Estimated by a model fitted to DFT

polar orthorhombic HfO2, Ag_Hf-C_Hf complex | estimated HSE06 (remark: shallow levels aren't counted) | 0/-1 charge-state transition energy above the VBM 1.12 eV
monoclinic ZrO2 (P21/c), Hf on Zr's site next to interstitial Cr | ML-HSE06 (remark: shallow levels aren't counted) | energy of the +2/+1 transition above the valence band top 2.73 eV
4H-SiC (P63mc), S substituting for C next to a Sb_C substitution | estimated HSE06 (remark: shallow levels aren't counted) | transition level above valence band (+1/0) 3.12 eV
SiGe, ordered as zinc blende (the real alloy is random), 1NN complex of a single As atom replacing Ge with As occupying one Si site | ML-estimated HSE06 | binding energy in the neutral charge state 0.44 eV
C (Fd-3m), Al-on-C substitution adjacent to Cr at an interstitial site | ML-HSE06 (remark: shallow levels aren't counted) | (+1/0) level measured from the valence band maximum 3.06 eV
β-Si3N4, single Te atom replacing N in the first coordination shell of one C atom in place of a host N atom | estimated HSE06 (remark: shallow levels aren't counted) | ε(+2/+1) referenced to the valence band edge 1 eV
cubic InP (F-43m), pair made of a hafnium-for-indium substitution and vanadium in an interstitial position | ML-estimated hybrid DFT (HSE06) | association energy (positive if bound) for (Hf_In-vanadium_i) (q = +2) formed from Hf_In (q = +1) + vanadium_i (q = +1) -0.13 eV
β-Ga2O3, one Zr atom in place of a host Ga atom with P at a site normally held by Ga as its nearest neighbour | ML-HSE06 | pair binding energy (P_Ga(0) + Zr_Ga(+1) → P_Ga–Zr_Ga(+1)) 0.4 eV
ordered crystalline InGaZnO₄ (P2/m, monoclinic), vanadium interstitial migration, charge state +2 | estimated r2SCAN | migration barrier 1.2 eV
anatase TiO2, Mg_Ti-Si_Ti complex | ML-estimated HSE06 | binding energy associated with Mg_Ti(+1) + Si_Ti(0) → Mg_Ti–Si_Ti(+1) 0.64 eV
wurtzite GaN, nearest-neighbour pair of the O interstitial and an extra Be atom between lattice sites | ML-estimated HSE06 | complex binding energy, Be_i(+2) + O_i(-2) → Be_i–O_i(0) 2.81 eV
α-Al2O3, first-neighbour pair formed by Si on the Al sublattice and Li substituting for Al | ML-estimated HSE06 | complex binding energy for total charge -3 -0.32 eV